# ML estimates for materials that may not exist

According to ML-r2SCAN+rVV10, BaYAgSe3 (R3) (remark: without LO-TO splitting) has a highest zone-center phonon of 192 cm-1.

According to ML-DFT (r2SCAN), BiNb4S8 (F-43m) (remark: without LO-TO splitting) has a highest zone-center phonon of 397 cm-1.

According to ML-DFT (r2SCAN), Y2SeS2 (P-3m1) (remark: without LO-TO splitting) has a highest zone-center phonon of 292 cm-1.

According to ML-DFT (r2SCAN), BaAg2SnF8 (P2/m) (remark: without LO-TO splitting) has a highest zone-center phonon of 539 cm-1.